Eu(Bi) in Y-Au-Bi compound Y3Au3Bi4 (space group I-43d) was studied in ML-r²SCAN+rVV10 with HSE06 band edges (remark: further charges may be stable), where its acceptor level (0/1-) above E_v equals 0.25 eV.
Within ML-r²SCAN+rVV10 with HSE06 band edges, Fm-3m Ir(111) on Pnma SrCO3(001) (remark: this method failed a lab check) is found to have an n-type Schottky barrier of 3.89 eV.
Ca8Zr3SiRu4O24 (space group Cmc2_1) was studied in ML-r2SCAN, where its incompressibility equals 155 GPa.
amorphous As21Te62Se17 was studied in ML-r²SCAN with HSE06's shift (remark: a learned potential made the glass; this method failed a lab check), where its estimated Tauc gap equals 0.68 eV.
The (51-1) surface of Pd8BiAs2 (space group C2/m) was studied in an ML model of the study of adsorption in HSE06 (starting from r²SCAN's structures), where its E_ads(O) from HSE06 equals 1.67 eV.
Within ML-r²SCAN+rVV10, TlZnInTe4 (thallium zinc indium telluride) (space group P-43m) is found to have a shear modulus of 14.7 GPa.
the SrxPb1−xZrO3 (x = 0.5)/SrSnxTi1−xO3 (x = 0.25) heterojunction, (001) orientation, at the in-plane lattice constant of BiInO3 was studied in an ML model of a dielectric-dependent hybrid + spin-orbit coupling (remark: this method failed a lab check), where its VBM of Sr0.5Pb0.5ZrO3 relative to SrSn0.25Ti0.75O3 equals 0.63 eV.
Within ML-r²SCAN+rVV10 with HSE06 band edges, the MoGe2(001)/ZnSnAs2(110) contact (remark: this method failed a lab check) is found to have an n-type Schottky barrier of 0.16 eV.
Al(Zn) in MgZn3S4 (magnesium zinc sulfide) (space group I-42m) was studied in ML-HSE06 (remark: further charges may be stable), where its donor level (1+/0) above E_v equals 3.59 eV.
The (01-13) surface of FrAu3Se2 (space group P-3m1) (from the bulk band edges) was studied in ML-HSE06, where its ionization potential (IP) equals 5.27 eV.
A dilute solid solution of niobium in aluminum (Al) (space group P4_132) was studied in ML-r2SCAN, where its impurity solution energy relative to its pure element equals -1.01 eV.
Within ML-r2SCAN, SrYB8Ir12 (space group Pm) is found to have a ΔH_f of -0.49 eV/atom.
InGaAg4B2Te8 (space group Pmn2_1) was studied in ML-r2SCAN, where its high-frequency dielectric constant ε_∞ (r2SCAN) equals 9.9.
The (0001) surface plane of NiIrF6 (nickel iridium fluoride) (space group P-31c) (from the bulk band edges) was studied in ML-r²SCAN+U, where its ionization potential (IP) equals 8.54 eV.
The (121) surface plane of La-Y-Ag-Pd compound La5Y4Ag4Pd5 (space group Pnnm) was studied in ML-r2SCAN, where its E_vac − E_F equals 3.11 eV.
Within ML-r²SCAN with hybrid band edges, a-Sc0.7Zn0.3O1.35/GaN (remark: a learned potential made the glass; this method failed a lab check) is found to have a CBM of Sc0.7Zn0.3O1.35 relative to GaN of 1.24 eV.
The (201) surface plane of Ca-Al-Zn-Sn compound Ca12Al9Zn3Sn (space group C2) was studied in ML-RPBE, where its adsorption energy of atomic oxygen at the GGA-RPBE level equals -2.22 eV.
Ba4Sr4Bi3SbTe2 (space group C2) was studied in ML-r²SCAN+rVV10, where its estimated VBM–CBM gap equals 1.33 eV.
KSH (space group P21/m) was studied in ML-r²SCAN and r²SCAN+rVV10, where its static dielectric constant equals 5.74.
V(Co)^× in cobalt monosilicide (CoSi) (space group P2_13) (Co-rich regime) was studied in ML-r2SCAN, where its defect formation energy equals 1.32 eV.
Within ML-r²SCAN+U, RbLuNiO3 (space group P212121) is found to have a CBM effective mass of 12.7 mₑ.
The (130) surface plane of BiCuCdSiTe4 (space group I-4) was studied in ML-r²SCAN+rVV10, where its surface formation energy equals 0.39 J/m2.
Within ML-r²SCAN+rVV10 with HSE06 band edges, P212121 BaSiO3(001) on F-43m BP(110) is found to have a VBM of BaSiO3 relative to BP of -2.92 eV.
a Cu2ZnSiTe4(001)/Ba2OTe(001) stack was studied in ML-r²SCAN+rVV10 with HSE06 band edges, where its VBM of Cu2ZnSiTe4 relative to Ba2OTe equals 0.81 eV.
the Y-Fe-Ga compound Y2Fe3Ga (space group Fmmm) was studied in ML-r2SCAN, where its estimated VBM–CBM gap equals 0.00 eV.
Within ML-PBEsol + spin-orbit coupling, the Zr-Cu compound Zr4Cu (space group I4/m) is found to have a room-temperature resistivity of 67 μΩ·cm.
N(P) in magnesium phosphide (Mg3P2) (space group Ia-3) was studied in ML-HSE06 (remark: further charges may be stable), where its acceptor level (0/1-) above E_v equals 2.60 eV.
InAlP2(110) contacted by PdSb was studied in ML-r2SCAN, where its interfacial energy per unit area (γ_int) equals 0.69 J/m2.
Li(i) in H8Pb2I3N2Cl3 (space group P-1) was studied in an ML model of the study of a defect (r²SCAN, against HSE06's band edges) (remark: further charges may be stable), where its formation energy of the defect with the Fermi level at mid-gap, under growth conditions that favour it equals 0.74 eV.
a-SiO2/(Zr,Pr)O_x/a-HfO2 (Zr:Pr = 75:25 in the interlayer) was studied in ML-r2SCAN (remark: a learned potential made the glass; this method failed a lab check; the HfO2 is largely crystalline), where its gate threshold voltage shift equals -0.240 V.
Within ML-r2SCAN, Cd2OS (space group C2) is found to have an incompressibility of 75 GPa.
the V(100)/SrRuO3(010) interface was studied in ML-r²SCAN+rVV10 (remark: this method failed a lab check), where its W_sep equals 6.26 J/m2.